Estimates from a network trained on simulations (not first-principles results)

According to ML-HSE06 + SOC, the Al0.25Ga0.75As0.4375P0.5625–InxAl1−xAs (x = 0.125) heterointerface on a (001) AlP0.5Sb0.5 substrate (remark: this method failed a lab check) has a conduction band offset (second layer relative to the first layer) of 0.13 eV. According to ML-HSE06 + SOC, the InxGa1−xAs (x = 0.8125)–InxAl1−xSb (x = 0.25) heterointerface on a (001) In0.125Al0.875Sb substrate (remark: this method failed a lab check) has a conduction band offset (second layer relative to the first layer) of 1.54 eV. At the ML-HSE06 + SOC level, In0.375Al0.625N/In0.0625Ga0.9375N on GaN(0001) (remark: this method failed a lab check) shows a conduction band offset (second layer relative to the first layer) of 0.22 eV. At the ML-HSE06 + SOC level, the InxAl1−xAs (x = 0.0625)–InxGa1−xAs (x = 0.3125) heterointerface on a (001) In0.0625Ga0.9375Sb substrate (remark: this method failed a lab check) shows a conduction band offset (second layer relative to the first layer) of -0.72 eV. According to ML-HSE06 + SOC, the Si1−xGex (x = 0.96875)–Si1−xGex (x = 0.25) heterointerface on a (001) In0.375Al0.625As substrate (remark: this method failed a lab check) has a conduction band offset (second layer relative to the first layer) of -0.39 eV. At the ML-HSE06 + SOC level, the In0.875Ga0.125As0.4375P0.5625–GaSb heterointerface on a (001) InP substrate (remark: this method failed a lab check) shows a conduction band offset (second layer relative to the first layer) of 0.75 eV. According to ML-HSE06 + SOC, the Si1−xGex (x = 0.03125)–Si1−xGex (x = 0.90625) heterointerface on a (001) Si0.59Ge0.41 substrate (remark: this method failed a lab check) has a conduction band offset (second layer relative to the first layer) of 0.58 eV. According to ML-HSE06 + SOC, the In0.1875Ga0.8125As0.1875Sb0.8125–InAs1−xPx (x = 0.3125) heterointerface on a (001) In0.5Al0.5As substrate (remark: this method failed a lab check) has a conduction band offset (second layer relative to the first layer) of -0.62 eV. At the ML-HSE06 + SOC level, Al0.0625Ga0.9375As0.3125P0.6875/In0.8125Ga0.1875As0.0625P0.9375 on GaAs(001) (remark: this method failed a lab check) shows a conduction band offset (second layer relative to the first layer) of -0.29 eV. According to ML-HSE06 + SOC, MgS0.875Te0.125/Zn0.75Mg0.25Se on GaAs(110) (remark: this method failed a lab check) has a conduction band offset (second layer relative to the first layer) of -0.44 eV. According to ML-HSE06 + SOC, In0.625Al0.1875Ga0.1875As/AlAs0.0625Sb0.9375 on GaAs(001) (remark: this method failed a lab check) has a conduction band offset (second layer relative to the first layer) of 0.29 eV. According to ML-HSE06 + SOC, the Ge–Si0.1875Ge0.78125Sn0.03125 heterointerface on a (001) CdSe substrate (remark: this method failed a lab check) has a conduction band offset (second layer relative to the first layer) of 0.09 eV. According to ML-HSE06 + SOC, the AlxGa1−xAs (x = 0.375)–Si0.3125Ge0.5625Sn0.125 heterointerface on a (001) Ge0.9Sn0.1 substrate (remark: this method failed a lab check) has a conduction band offset (second layer relative to the first layer) of -0.19 eV. According to ML-HSE06 + SOC, Cd0.6875Mg0.3125Se/InP0.6875Sb0.3125 on GaSb(001) (remark: this method failed a lab check) has a conduction band offset (second layer relative to the first layer) of -0.20 eV. At the ML-HSE06 + SOC level, the AlxGa1−xAs (x = 0.8125)–In0.4375Al0.1875Ga0.375As0.375P0.625 heterointerface on a (001) InP substrate (remark: this method failed a lab check) shows a conduction band offset (second layer relative to the first layer) of -0.18 eV. At the ML-HSE06 + SOC level, the AlP–InxGa1−xAs (x = 0.1875) heterointerface on a (001) GaAs substrate (remark: this method failed a lab check) shows a conduction band offset (second layer relative to the first layer) of 0.14 eV. According to ML-HSE06 + SOC, GaP0.375Sb0.625/AlP0.75Sb0.25 on GaAs(001) (remark: this method failed a lab check) has a conduction band offset (second layer relative to the first layer) of -0.43 eV. According to ML-HSE06 + SOC, the InAs1−xPx (x = 0.625)–In0.0625Al0.3125Ga0.625Sb heterointerface on a (001) AlAs0.125Sb0.875 substrate (remark: this method failed a lab check) has a conduction band offset (second layer relative to the first layer) of 0.89 eV. At the ML-HSE06 + SOC level, Cd0.625Mg0.375Se0.875Te0.125/CdS on InP(001) (remark: this method failed a lab check) shows a conduction band offset (second layer relative to the first layer) of -0.35 eV. According to ML-HSE06 + SOC, the AlxGa1−xAs (x = 0.6875)–InxAl1−xP (x = 0.875) heterointerface on a (001) GaAs substrate (remark: this method failed a lab check) has a conduction band offset (second layer relative to the first layer) of -0.29 eV. At the ML-HSE06 + SOC level, Al0.0625Ga0.9375As0.25P0.75/Al0.125Ga0.875As0.25P0.75 on GaP(001) (remark: this method failed a lab check) shows a conduction band offset (second layer relative to the first layer) of -0.04 eV. According to ML-HSE06 + SOC, the AlxGa1−xSb (x = 0.125)–InAs1−xSbx (x = 0.5) heterointerface on a (110) GaSb substrate (remark: this method failed a lab check) has a conduction band offset (second layer relative to the first layer) of -0.64 eV. At the ML-HSE06 + SOC level, the AlP1−xSbx (x = 0.125)–Si1−xSnx (x = 0.3125) heterointerface on a (001) Si substrate (remark: this method failed a lab check) shows a conduction band offset (second layer relative to the first layer) of 0.06 eV. According to ML-HSE06 + SOC, the Al0.6875Ga0.3125P0.875Sb0.125–In0.1875Al0.8125As0.6875Sb0.3125 heterointerface on a (001) AlP substrate (remark: this method failed a lab check) has a conduction band offset (second layer relative to the first layer) of -0.11 eV. At the ML-HSE06 + SOC level, ZnS0.1875Se0.75Te0.0625/InAs0.3125P0.6875 on GaAs(001) (remark: this method failed a lab check) shows a conduction band offset (second layer relative to the first layer) of -0.47 eV. According to ML-HSE06 + SOC, Zn0.75Cd0.25S0.5Te0.5/CdS0.625Se0.375 on In0.625Ga0.375P(110) (remark: this method failed a lab check) has a conduction band offset (second layer relative to the first layer) of -0.80 eV. At the ML-HSE06 + SOC level, the Ge–Si0.03125Ge0.875Sn0.09375 heterointerface on a (110) Ge substrate (remark: this method failed a lab check) shows a conduction band offset (second layer relative to the first layer) of -0.11 eV. According to ML-HSE06 + SOC, the GaAs1−xPx (x = 0.625)–GaAs1−xPx (x = 0.25) heterointerface on a (001) GaAs substrate (remark: this method failed a lab check) has a conduction band offset (second layer relative to the first layer) of -0.08 eV. At the ML-HSE06 + SOC level, the Mg0.125Cd0.125Zn0.75O–InxGa1−xN (x = 0.1875) heterointerface on a (0001) GaN substrate (remark: this method failed a lab check) shows a conduction band offset (second layer relative to the first layer) of -0.03 eV. According to ML-HSE06 + SOC, the Ge–ZnxCd1−xSe (x = 0.3125) heterointerface on a (001) InP substrate (remark: this method failed a lab check) has a conduction band offset (second layer relative to the first layer) of -0.04 eV. According to ML-HSE06 + SOC, InAs0.625P0.375/In0.875Al0.125Sb on GaSb(001) (remark: this method failed a lab check) has a conduction band offset (second layer relative to the first layer) of 0.73 eV. At the ML-HSE06 + SOC level, the InxAl1−xSb (x = 0.1875)–InAs1−xPx (x = 0.75) heterointerface on a (001) InP substrate (remark: this method failed a lab check) shows a conduction band offset (second layer relative to the first layer) of -0.65 eV.